Calculated results with some random noise added

When substitutional N on the O sublattice paired with N replacing an O atom in monoclinic HfO2 is calculated with approximate HSE06, the complex binding energy with E_F at mid-gap is -0.4 eV.
We ran approximate HSE06 on substitutional P on the C sublattice next to P replacing a Si atom in 4H-SiC (P63mc) and found that its binding energy with the Fermi level at the valence band's top is -0.28 eV.
When the B_Ga-Ca_Ga pair in hexagonal GaN is calculated with approximate HSE06, the energy released by the reaction B_Ga(+1) + Ca_Ga(0) → B_Ga–Ca_Ga(+1) is 0.46 eV.